Estimates from a network trained on simulations for materials that may not exist (not first-principles results).

ML-r²SCAN run on orthorhombic CaZnAg₂Ge (calcium zinc silver germanide) [Imm2] finished: free-carrier plasma frequency = 5.3 eV
ML-r²SCAN run on La2Mg4AlZnPd8 [R-3m] finished: free-carrier plasma frequency = 4.2 eV
ML-r²SCAN run on orthorhombic CaHf₈MnCu₂P₄ [Pmmn] finished: free-carrier plasma frequency = 2.3 eV
ML-r²SCAN run on tetragonal ordered YSe₀.₂S₀.₈ [I4/m] finished: free-carrier plasma frequency = 5.7 eV
ML-r²SCAN run on hexagonal Mn₂GaN (manganese gallium nitride) [P6₃/mmc] finished: free-carrier plasma frequency = 2.6 eV
ML-r²SCAN run on tetragonal YTa₂Si₂ (yttrium tantalum silicide) [I4/mmm] finished: free-carrier plasma frequency = 4.1 eV
ML-r²SCAN run on tetragonal NbSiSb₂Pt₁₁ [P4/mmm] finished: free-carrier plasma frequency = 3.2 eV
ML-r²SCAN run on tetragonal Sc₂RuPt₃Si₄ (scandium ruthenium platinum silicide) [P-4m2] finished: free-carrier plasma frequency = 3.9 eV
ML-r²SCAN+rVV10 run on Hg8Te7S [F-43m] finished: free-carrier plasma frequency = 0.4 eV
ML-r²SCAN run on tetragonal intermetallic La₃Cu₂Zn₄ [I-42m] finished: free-carrier plasma frequency = 3.3 eV
ML-r²SCAN run on orthorhombic intermetallic Ta₃W₃Ho₂ [Immm] finished: free-carrier plasma frequency = 4.1 eV
ML-r²SCAN run on Ba4SrCa4Y3 [Cm] finished: free-carrier plasma frequency = 1.2 eV
ML-r²SCAN run on Tb2Co2In [Cmmm] finished: free-carrier plasma frequency = 3.1 eV
ML-r²SCAN run on orthorhombic BaTi₃Nb₃N₈ (barium titanium niobium nitride) [Amm2] finished: free-carrier plasma frequency = 2.9 eV
ML-r²SCAN run on Ca5TlNb5 [P-6m2] finished: free-carrier plasma frequency = 2.4 eV
ML-r²SCAN run on triclinic intermetallic YZr₂Al₆ [P1] finished: free-carrier plasma frequency = 2.9 eV
ML-r²SCAN run on monoclinic Cu₆PtSi₂ (copper platinum silicide) [C2/m] finished: free-carrier plasma frequency = 6.1 eV
ML-r²SCAN run on Ti3Rh2AgAu [Cmmm] finished: free-carrier plasma frequency = 3.1 eV
ML-r²SCAN run on rhombohedral Ba₉Sr₆Ca₂Zn₄Pt₂₇ [R-3m] finished: free-carrier plasma frequency = 2.2 eV
ML-r²SCAN run on tetragonal intermetallic Zr₂WNi [P4mm] finished: free-carrier plasma frequency = 4.3 eV
ML-r²SCAN run on BaAu2In3 [C2/m] finished: free-carrier plasma frequency = 3.8 eV
ML-r²SCAN run on orthorhombic intermetallic ScMn₂ [Cmmm] finished: free-carrier plasma frequency = 2.1 eV
ML-r²SCAN run on monoclinic Nb₄CN₂ [P2/m] finished: free-carrier plasma frequency = 4.2 eV
ML-r²SCAN run on monoclinic Ta₂NiN (tantalum nickel nitride) [P2₁/m] finished: ħω_p (r²SCAN) = 3.7 eV
ML-r²SCAN run on orthorhombic intermetallic Sr₂RhIr₂ [Immm] finished: free-carrier plasma frequency = 4.8 eV
ML-r²SCAN run on V3Ni12Al [P-6m2] finished: free-carrier plasma frequency = 2.0 eV
ML-r²SCAN run on Pr2PtGa7 [P-4m2] finished: free-carrier plasma frequency = 3.7 eV
ML-r²SCAN run on monoclinic intermetallic Ga₂CuNi₇Pt [Cm] finished: free-carrier plasma frequency = 4.0 eV
ML-r²SCAN run on tetragonal intermetallic Zr₄NiZn [I422] finished: free-carrier plasma frequency = 2.9 eV
ML-r²SCAN+rVV10, from the Fermi surface run on monoclinic FeRh₂Te₄ (iron rhodium telluride) [C2/m] finished: ⟨ħω_p⟩ = 1.9 eV
ML-r²SCAN run on hexagonal Sc₆Mn₃AlAs₄ (scandium manganese aluminum arsenide) [P-62m] finished: free-carrier plasma frequency = 1.9 eV
ML-r²SCAN run on tetragonal Pa₂HfSiN₂ [I4₁/amd] finished: free-carrier plasma frequency = 3.1 eV